None of the values below was calculated or measured; each is a machine-learned estimate of what the named method would yield. Some random noise has been added.

Checked the ML-predicted HSE06 complex binding energy (sum of the two neutral formation energies minus that of the neutral pair) for the first-neighbour pair formed by the Re-on-Ga substitution and a single Ga vacancy in zinc-blende GaSb and got 0.53 eV.
The ML-predicted HSE06 data give the neutral-pair binding energy for a single Y atom replacing B adjacent to a vacant N site in BN (F-43m) as 4.8 eV.
The entry for the Cu(001)/rock salt-type TiC(110) junction incorporating C at 0.42 monolayer coverage (remark: not checked against measurements) records the ML-predicted r2SCAN relaxed separation energy per unit area as about 1.8 J/m2.
The neutral-state binding energy obtained with ML-predicted HSE06 for a defect pair in monolayer WS2 with an adsorbed N atom next to Si at a site normally held by W is about 1.2 eV.
Turning to a single C atom replacing O in the first coordination shell of the Hf_i defect in monoclinic HfO2, the ML-predicted HSE06 pair stabilization energy (energy saved by combining two neutral defects into a neutral complex) amounts to 6.0 eV.
The relaxed work of separation (cost per unit area of detaching the film, with the impurity on the more favourable face) obtained with ML-predicted r2SCAN+rVV10 for an overlayer of In(101) on NaF(001) (rock salt structure) with F at an areal density of 13.1 nm^-2 at the buried interface (remark: this method failed a lab check: a work of adhesion's change between two substrates) is 0.6 J/m².
In the case of a pair of adjacent defects in SiGe, ordered as zinc blende (the real alloy is random) comprising an extra Al atom between lattice sites and Ga at a site normally held by Si, the pair binding strength (energy by which the neutral pair lies below its separate neutral constituents) from ML-predicted HSE06 is 1.7 eV.
The energy of segregation (dopant at the optimal interface site minus dopant in the semiconductor) that ML-predicted r2SCAN assigns to a single Al interstitial at the junction of V3Ge and Si(110) (remark: an idealized interface) is -2.7 eV.
The predicted pair binding energy (neutral charge states, negative if unbound) for α-quartz SiO2 containing substitutional Se on the O site and Sn at a site normally held by Si as nearest neighbours, using ML-predicted HSE06, is about 1.19 eV.
Based on ML-predicted r2SCAN+rVV10, the work of separation (relaxed, with the impurity staying on whichever surface gives the lower energy) for an interface holding 1.2e15 atoms/cm² of Zr between Al(001) and SrVO3(110) (cubic perovskite structure) (remark: this method has passed no lab check, and failed one on pairs that react) is estimated at 3.0 J/m2.
Note that the ML-predicted HSE06 pair binding energy (energy of the isolated neutral defects minus that of the neutral pair) for a pair of adjacent defects in MoS2 (P63/mmc) comprising Sc at an interstitial site and the Si-on-S substitution is about 1.6 eV.
ML-predicted HSE06 | the Ta interstitial with the Si-on-La substitution as its nearest neighbour in hexagonal La2O3 | binding energy (energy released when two neutral defects form a neutral pair) | about 2.3 eV
Applied to the CuZn(110)/ζ-Fe2N-type Mo2C(111) junction incorporating P at an areal density of 10.9 nm^-2 (remark: not checked against measurements), ML-predicted r2SCAN gives the work of separation after relaxation as 1.1 J/m2.
The ML-predicted HSE06 data give the neutral complex binding energy for the S-on-N substitution and substitutional Sn on the B site side by side in bulk hexagonal BN as 3.1 eV.
